Machine-learning estimates, not calculations

zinc-blende InP in F-43m, Li on In's site next to interstitial N by ML-estimated HSE -> complex binding energy (neutral pair from neutral constituents, positive means attraction) 1.84 eV
zinc-blende GaSb, fluorine-on-antimony substitution paired with a nitrogen-on-antimony substitution (F_Sb–N_Sb) by estimated HSE -> complex binding energy (F_Sb× + N_Sb× → (F_Sb–N_Sb)×, positive means attraction) 0.48 eV
monoclinic HfO2 in P21/c, Ca on Hf's site next to interstitial Mn by ML-HSE -> complex binding energy (Ca_Hf′′ + Mnᵢ•• → (Ca_Hf–Mnᵢ)×, positive means attraction) 1.51 eV
4H-SiC, boron-on-silicon substitution paired with a strontium-on-silicon substitution (B_Si–Sr_Si) by surrogate HSE -> complex binding energy (E_F at midgap, positive means attraction) 0.66 eV